Learned estimates of DFT results for real and hypothetical materials.

Crystal	Functional	Remark	Conduction band lineup (NaSbO<sub>3</sub> measured from Ba<sub>0.5</sub>Sr<sub>0.5</sub>TiO<sub>3</sub>) [eV]
Ba<sub>x</sub>Sr<sub>1−x</sub>TiO<sub>3</sub> (x = 0.5)/NaSbO<sub>3</sub> heterostructure grown on LaGaO<sub>3</sub>(001)	an ML model of a dielectric-dependent hybrid + spin-orbit coupling	this method failed a lab check	-1.0